# ML estimates (not calculations)

- CaScAg4 intermetallic (space group Cmmm, orthorhombic): ML-DFT-r2SCAN F_vib(200 K) -11.2 meV atom⁻¹
- bismuth magnesium manganese oxide (Bi2MgMnO6) (space group R-3, rhombohedral): ML-r²SCAN+U F_vib(200 K) 47.4 meV atom⁻¹
- AgCr4GeSe8 (space group F-43m): ML-DFT-r2SCAN F_vib(200 K) 6.6 meV atom⁻¹
- Y2Ti2Al2In4Se17 (space group P3, trigonal): ML-r²SCAN+rVV10 F_vib(200 K) -2.0 meV atom⁻¹
- RhBr3 (space group R-3c): ML-DFT-r2SCAN F_vib(200 K) 0.8 meV atom⁻¹
- thorium titanium selenide (ThTiSe4) (space group P2/m, monoclinic): ML-r²SCAN+rVV10 F_vib(200 K) -4.3 meV atom⁻¹
- ordered MgTe0.5S0.5 (space group Cm, monoclinic): ML-DFT-r2SCAN F_vib(200 K) 14.3 meV atom⁻¹
- Sr3Be3CrC3N2 (space group Imma): ML-DFT-r2SCAN F_vib(200 K) 70.3 meV atom⁻¹
- Zr3Rh4 intermetallic (space group Immm, orthorhombic): ML-DFT-r2SCAN F_vib(200 K) -1.0 meV atom⁻¹
- Hf7ScBe8Co21Ir3 (space group P-6m2, hexagonal): ML-DFT-r2SCAN F_vib(200 K) 28.4 meV atom⁻¹
- barium bismuth telluride (BaBi2Te4) (space group Cccm, orthorhombic): ML-r²SCAN+rVV10 F_vib(200 K) -33.1 meV atom⁻¹
- Lu2VO4(AsO4) (space group I-4m2, tetragonal): ML-DFT-r2SCAN F_vib(200 K) 60.6 meV atom⁻¹
- cesium calcium vanadium sulfide (CsCaVS4) (space group Pnma, orthorhombic): ML-r²SCAN+rVV10 F_vib(200 K) 12.0 meV atom⁻¹
- Ba6Zr4Cu6S9O11 (space group C2/m, monoclinic): ML-DFT-r2SCAN F_vib(200 K) 24.2 meV atom⁻¹
- potassium vanadium chromium fluoride (K4VCrF12) (space group Pca21, orthorhombic): ML-r²SCAN+U F_vib(200 K) 30.4 meV atom⁻¹
- neodymium bismuth oxide (NdBi3O6) (space group R3, rhombohedral): ML-DFT-r2SCAN F_vib(200 K) 23.1 meV atom⁻¹
- Li6Cu4SiC3 (space group C2/m, monoclinic): ML-DFT-r2SCAN F_vib(200 K) 51.5 meV atom⁻¹
- manganese platinum sulfide (Mn2PtS4) (space group P-1, triclinic): ML-DFT-r2SCAN F_vib(200 K) 21.3 meV atom⁻¹
- potassium zinc telluride (K6ZnTe4) (space group P63mc, hexagonal): ML-r²SCAN+rVV10 F_vib(200 K) -22.5 meV atom⁻¹
- rhodium cobalt oxide (Rh3Co3O) (space group Fd-3m, cubic): ML-DFT-r2SCAN F_vib(200 K) 19.8 meV atom⁻¹
- Tb4N2S3 (space group C2/m, monoclinic): ML-DFT-r2SCAN F_vib(200 K) 26.2 meV atom⁻¹
- copper niobium sulfide (CuNb2S6) (space group C2/m, monoclinic): ML-DFT-r2SCAN F_vib(200 K) 28.0 meV atom⁻¹
- AlNi2AsF7 (space group P-3, trigonal): ML-DFT-r2SCAN F_vib(200 K) 39.1 meV atom⁻¹
- CuMg(SeO4)2 (space group P21/c, monoclinic): ML-DFT-r2SCAN F_vib(200 K) 65.4 meV atom⁻¹